crystal & theory & remark & work per unit area to separate the interface into two free surfaces [J/m^2] \\
\hline
Sr2Si(100)/Cu2GeS3(010) junction & ML-r2SCAN+rVV10 & this method failed a lab check & 1.68 \\
I4/mmm Gd2BiO2(001) on I-42d AgInTe2(001) & ML-r2SCAN+rVV10 & this method failed a lab check & 2.20 \\
Cr2AlC(0001)/CuInTe2(110) junction & ML-r2SCAN+rVV10 & this method failed a lab check & 2.50 \\
F-43m InP(100) on P4/nmm SnO(001) & ML-r2SCAN+rVV10 & this method failed a lab check & 0.43 \\
R-3m Y2C(0001) on Fd-3m Si(100) & ML-r2SCAN+rVV10 & this method failed a lab check & 2.72 \\
P6/mmm YSi2(11-20) on Pm-3n Mo3Ga(110) & ML-r2SCAN+rVV10 & this method failed a lab check & 4.13 \\
Sc2C(10-10)/HfSiO4(110) junction & ML-r2SCAN+rVV10 & this method failed a lab check & 1.61 \\
FeP2(101)/trigonal SiO2(10-10) junction & ML-r2SCAN+rVV10 & this method failed a lab check & 2.34 \\
Mo5Si3(110)/AlSb(110) junction & ML-r2SCAN+rVV10 & this method failed a lab check & 2.29 \\
R3m BaTiO3(11-20) on I-42d CdSnP2(110) & ML-r2SCAN+rVV10 & this method failed a lab check & 1.08 \\
TaRuSb(110)/Ca3GeO(121) junction & ML-r2SCAN+rVV10 & this method failed a lab check & 1.68 \\
Nb(110)/MgO2H2(0001) junction & ML-r2SCAN+rVV10 & this method failed a lab check & 0.45 \\
InPS4(100)/bcc W(110) junction, fit 2 & ML-r2SCAN+rVV10 & this method failed a lab check & 2.82 \\
MgSe(100)/Rb2Te(110) junction, fit 2 & ML-r2SCAN+rVV10 & this method failed a lab check & 0.33 \\
CoAl(110)/LaZn5(11-21) junction & ML-r2SCAN+rVV10 & this method failed a lab check & 2.97 \\
hexagonal BN(0001)/Ca3WO6(001) junction & ML-r2SCAN+rVV10 & this method failed a lab check & 0.52 \\
P-421m BaSe3(001) on I-4 Cu2ZnSnS4(100) & ML-r2SCAN+rVV10 & this method failed a lab check & 0.87 \\
TbNiSb(110)/TiS3(001) junction & ML-r2SCAN+rVV10 & this method failed a lab check & 1.35 \\
NaBr(100)/KAs(010) junction & ML-r2SCAN+rVV10 & this method failed a lab check & 0.26 \\
TiC(100)/BeSiN2(010) junction, fit 2 & ML-r2SCAN+rVV10 & this method failed a lab check & 1.73 \\
Ba3V2O8(01-12)/Ge2Sb2Te5(0001) junction & ML-r2SCAN+rVV10 & this method failed a lab check & 0.32 \\
YZn(110)/SnNb2O6(100) junction & ML-r2SCAN+rVV10 & this method failed a lab check & 2.07 \\
RbCl(100)/GaP(100) junction, fit 2 & ML-r2SCAN+rVV10 & this method failed a lab check & 0.33 \\
P63/mcm Ta5N6(10-12) on R-3c GaF3(0001) & ML-r2SCAN+rVV10 & this method failed a lab check & 2.71 \\